# ML estimates for real and hypothetical materials (not first-principles results)

Compound  Space group  System  Functional  Remark  Result
Rb2Ce2MgSe6  C2/m  (100) surface  ML-r2SCAN+rVV10  -  occupied surface-state level above the bulk VBM 0.188 eV
Ta-terminated ditantalum nitride (10−11) covered by AgMg(110)  -  -  ML-r2SCAN+rVV10  this method failed a lab check  adhesion energy W_ad (capped at twice the metal's surface energy) 2.12 J m-2
AgSc(SeO4)2  R-3, #148  -  ML-r2SCAN shifted to the HSE06 gap  -  energy at which direct absorption first reaches 1 per micrometre 5.48 eV
Zn4TiO5  Pmn21  -  ML-HSE06  -  estimated lowest direct bandgap 1.19 eV